Approximate values from a learned model for real and hypothetical materials:

Task: estimate the ML-r2SCAN result for NpNi2Si2 [I4/mmm].
Answer: room-temperature resistivity 39 micro-ohm cm

Q: What does ML-r2SCAN give for the (101) surface of MgGa2SiO6 [Aem2] (from the bulk band edges)?
A: The valence band maximum below the vacuum level is 7.7 eV.